Surrogate-model predictions for known or invented materials (not simulated directly).

ML-r²SCAN+rVV10 run on Cs4SrMgTe4 (I222), (010) surface finished: ionization potential = 3.65 eV
ML-r2SCAN meta-GGA run on indium rhodium aluminum oxide (InRh2AlO6) (C2/m), (1 0 0) facet finished: ionization potential = 4.68 eV
ML-r2SCAN meta-GGA run on Ti2Li2Rb3IF16(10-11) slab (R-3c) finished: ionization potential = 6.15 eV
ML-r²SCAN+rVV10 run on wurtzite BSb(11-20) slab finished: ionization potential = 4.79 eV
ML-r²SCAN+rVV10 run on La2ZnTiO6 (P21/c), (100) surface finished: ionization potential = 5.92 eV
ML-r2SCAN meta-GGA run on sodium lithium sulfide (NaLiS) (P63/mmc), (10-11) facet finished: ionization potential = 4.00 eV
ML-r2SCAN meta-GGA run on strontium zinc chromium oxide (Sr3ZnCrO5) (Cmce), (3 1 1) facet finished: ionization potential = 2.51 eV
ML-r²SCAN+rVV10 run on sodium vanadium technetium sulfide (NaVTcS3) (P-1), (0 0 1) facet finished: ionization potential = 2.59 eV
ML-r2SCAN meta-GGA run on SiO2(1 1 1) slab (Pnma) finished: ionization potential = 8.30 eV
ML-r2SCAN meta-GGA run on potassium sodium gallium oxide (KNa2GaO3) (Pnma), (0 0 1) facet finished: ionization potential = 3.58 eV
ML-r²SCAN+rVV10 run on erbium hafnium sulfide (Er2HfS5) (C2/m), (1 0 0) facet (remark: 4f levels left out) finished: ionization potential = 6.34 eV
ML-r2SCAN meta-GGA run on HgMgAsO4F(1 0 0) slab (C2/c) finished: ionization potential = 7.60 eV
ML-r2SCAN meta-GGA run on scandium antimonide (ScSb) (F-43m), (1 1 0) facet finished: ionization potential = 5.04 eV
ML-r2SCAN meta-GGA run on ordered MgSe0.25Te0.75(11-20) slab (R3m) finished: ionization potential = 6.08 eV
ML-r2SCAN meta-GGA run on AlMgCaPN4(0 1 0) slab (Pc) finished: ionization potential = 3.92 eV
ML-r2SCAN meta-GGA run on NbTi2Al2LiO10(1 0 0) slab (Amm2) finished: ionization potential = 6.83 eV
ML-r²SCAN+rVV10 run on Y2O2S (I4/mmm), (103) surface finished: ionization potential = 4.53 eV
ML-r2SCAN meta-GGA run on sodium yttrium iodide (NaYI4) (P2/m), (1 0 0) facet finished: ionization potential = 6.73 eV
ML-r2SCAN meta-GGA run on SmLaSiO5(1 0 -2) slab (P-1) (remark: 4f levels left out) finished: ionization potential = 6.19 eV
ML-r²SCAN+rVV10 run on Ca2TeS (Pmmn), (010) surface finished: ionization potential = 4.60 eV
ML-r²SCAN+rVV10 run on lithium terbium oxide (Li3TbO3) (R-3), (14-50) facet (remark: 4f levels left out) finished: ionization potential = 4.33 eV
ML-r2SCAN meta-GGA run on sodium erbium rhodium sulfide (Na3Er2RhS6) (C2/m), (1 0 -1) facet (remark: 4f levels left out) finished: ionization potential = 4.94 eV
ML-r2SCAN meta-GGA run on GaCuNa2Cs2S4(0 0 1) slab (Ibam) finished: ionization potential = 2.08 eV
ML-r2SCAN meta-GGA run on AlGeF5 (Immm), (112) surface finished: ionization potential = 7.36 eV